Rough figures, taken from calculations and perturbed at random

beta-Ga2O3 in C2/m, Fe at a Ga site paired with Zn in place of one Ga atom by approximate HSE06 => (+2/+1) level measured from the valence band maximum 0.05 eV
HfZrO4 in Pc, nearest-neighbor pair of a Ta_Hf substitution and Sc on the Hf site, an ordered alloy by approximate HSE06 => binding energy (positive if they attract) (Sc_Hf(-1) + Ta_Hf(0) → Sc_Hf–Ta_Hf(-1)) -0.12 eV
polar orthorhombic HfO2, nearest-neighbor pair of titanium at a hafnium site and a strontium atom occupying a hafnium site by approximate HSE06 => equilibrium binding energy at mid-gap -0.18 eV
rutile GeO2, H interstitial next to an extra, interstitial H atom by approximate HSE06 (remark: at or just beyond a band edge in HSE06) => +2/0 thermodynamic level (from VBM) 4.19 eV
CdTe, interstitial Mo atom in the +1 charge state, zinc-blende, unpaired electrons: 5 by approximate r2SCAN => migration enthalpy (in all three dimensions) 0.75 eV
Ti, Al on Ti moving with a neighbouring V_Ti, hcp by approximate r2SCAN => migration barrier (within the (0 0 1) plane) 1.18 eV
zinc-blende GaAs, Zn in place of one Ga atom beside Ga replacing an As atom by approximate HSE06 => neutral binding energy 0.58 eV
diamond-cubic Ge in Fd-3m, interstitial oxygen beside a sulfur atom occupying a germanium site by approximate HSE06 (remark: at or just beyond a band edge in HSE06) => transition level for 0/-1 relative to the VBM 0.64 eV
ZrO2 in P21/c, migration of interstitial S, monoclinic, charge +2 by approximate HSE06 => diffusion barrier (within the (1 0 0) plane) 2.56 eV
ZnSe in F-43m, In migration by the vacancy mechanism, zinc-blende, on Zn's site, paired with a vacancy of Zn, charge -1 by approximate HSE06 => long-range migration barrier (in all three dimensions) 1.46 eV
InP, +1 state of Na atom at an interstitial site, zinc-blende by approximate r2SCAN => migration barrier (in all three dimensions) 1.16 eV
bulk hexagonal BN, Mg on B's site next to Mg on B's site by approximate HSE06 (remark: Mg_B–Mg_B can rearrange into a lower defect) => stabilization energy of the pair in Mg_B(-1) + Mg_B(-1) → Mg_B–Mg_B(-2) 0.29 eV